| Compound | Method | Remark | Electron barrier [eV] |
|---|---|---|---|
| R-3m Ti8C5(01-12) on I41/amd SrCu2O2(100) | ML-r²SCAN+rVV10 with HSE06 band edges | this method failed a lab check | 0.91 |
| P21/c MoO2(100) on P21/c La2SiO5(010), fit 2 | ML-r²SCAN+rVV10 with HSE06 band edges | this method failed a lab check | 2.92 |
| CsCl-type NdHg (100)/rhombohedral KLaO2 (0001) contact | ML-r²SCAN+rVV10 with HSE06 band edges | this method failed a lab check; 4f levels left out | 4.20 |
| cubic Co2MnSi (111)/trigonal HfS2 (0001) contact | ML-r²SCAN+rVV10 with HSE06 band edges | this method failed a lab check | 0.24 |
| orthorhombic Co2Si (101)/monoclinic YNbO4 (22-1) contact | ML-r²SCAN+rVV10 with HSE06 band edges | this method failed a lab check | 1.33 |
| tetragonal CoSn2 (110)/monoclinic Y2SiO5 (10-1) contact | ML-r²SCAN+rVV10 with HSE06 band edges | this method failed a lab check | 2.38 |
| tetragonal Pd4S (001)/hexagonal MoSe2 (0001) contact | ML-r²SCAN+rVV10 with HSE06 band edges | this method failed a lab check | 0.65 |
| cubic YZn (110)/corundum-type Mg4Nb2O9 (0001) contact | ML-r²SCAN+rVV10 with HSE06 band edges | this method failed a lab check | 0.45 |
| P63/mmc Ti2AlC(0001) on Fm-3m K2Te(110) | ML-r²SCAN+rVV10 with HSE06 band edges | this method failed a lab check | 0.14 |
| cubic Ca (100)/orthorhombic SrZrO3 (010) contact, coincidence cell 3 | ML-r²SCAN+rVV10 with HSE06 band edges | this method failed a lab check | 0.30 |
| P6/mmm VB2(10-11) on P-1 HfZrO4(110) [baddeleyite (110)], fit 3 | ML-r²SCAN+rVV10 with HSE06 band edges | this method failed a lab check | 1.74 |
| tetragonal TiAl3 (001)/half-Heusler LiAlSi (110) contact | ML-r²SCAN+rVV10 with HSE06 band edges | this method failed a lab check | 0.12 |
| tetragonal Y2BiO2 (101)/orthorhombic ScAlN2 (100) [wurtzite (11-20)] contact | ML-r²SCAN+rVV10 with HSE06 band edges | this method failed a lab check | 1.95 |
| cubic Laves phase YNi2 (111)/rhombohedral KTbS2 (0001) contact | ML-r²SCAN+rVV10 with HSE06 band edges | this method failed a lab check; 4f levels left out | 1.77 |
| Pm-3m Ti3AlC(100) on P63/mmc InGaO3(0001) | ML-r²SCAN+rVV10 with HSE06 band edges | this method failed a lab check | -0.28 |
| P63/mmc Co(10-10) on Fm-3m MgO(100) | ML-r²SCAN+rVV10 with HSE06 band edges | this method failed a lab check | 3.41 |
| α-Al (111)/orthorhombic Sb2S3 (100) contact | ML-r²SCAN+rVV10 with HSE06 band edges | this method failed a lab check | 0.48 |
| cubic TaN (100)/enargite-type Cu3PSe4 (010) contact | ML-r²SCAN+rVV10 with HSE06 band edges | this method failed a lab check | 0.63 |
| Pnnm Ti2Se(010) on R-3m KErTe2(10-14) | ML-r²SCAN+rVV10 with HSE06 band edges | this method failed a lab check; 4f levels left out | 0.36 |
| fcc Ni (110)/cubic C (110) contact | ML-r²SCAN+rVV10 with HSE06 band edges | this method failed a lab check | 4.27 |
| α-Al (111)/orthorhombic BaPbO3 (100) contact | ML-r²SCAN+rVV10 with HSE06 band edges | this method failed a lab check | -0.96 |
| tetragonal Nb4O5 (100)/wurtz-stannite Cu2HgSiS4 (010) contact | ML-r²SCAN+rVV10 with HSE06 band edges | this method failed a lab check | 0.70 |
| cubic Ir (110)/tetragonal InGaAs2 (100) [zincblende (110)] contact | ML-r²SCAN+rVV10 with HSE06 band edges | this method failed a lab check | -0.05 |
| fcc Pt (111)/rhombohedral Ca2PI (10-14) contact, coincidence cell 4 | ML-r²SCAN+rVV10 with HSE06 band edges | this method failed a lab check | 1.06 |
| tetragonal TiAl (001)/rhombohedral SrCN2 (11-20) contact, coincidence cell 3 | ML-r²SCAN+rVV10 with HSE06 band edges | this method failed a lab check | 0.89 |
| monoclinic TaTe2 (20-1)/cubic CsAu (110) contact | ML-r²SCAN+rVV10 with HSE06 band edges | this method failed a lab check | 1.09 |
| trigonal Ti3O (0001)/monoclinic BiVO4 (010) contact | ML-r²SCAN+rVV10 with HSE06 band edges | this method failed a lab check | 0.35 |
| cubic ErSb (100)/cubic CaO (100) contact | ML-r²SCAN+rVV10 with HSE06 band edges | this method failed a lab check; 4f levels left out | 2.19 |
| face-centered cubic Ag (110)/orthorhombic Ag2GeO3 (010) contact | ML-r²SCAN+rVV10 with HSE06 band edges | this method failed a lab check | 0.18 |
| hexagonal Cr2AlC (10-10)/β-Ba2TiO4 (10-1) contact | ML-r²SCAN+rVV10 with HSE06 band edges | this method failed a lab check | 1.86 |
| trigonal Ti3O (10-10)/hexagonal BeO (10-10) contact | ML-r²SCAN+rVV10 with HSE06 band edges | this method failed a lab check | 4.35 |
| tetragonal Hf2Si (101)/rhombohedral Sb2Te3 (0001) contact | ML-r²SCAN+rVV10 with HSE06 band edges | this method failed a lab check | -0.06 |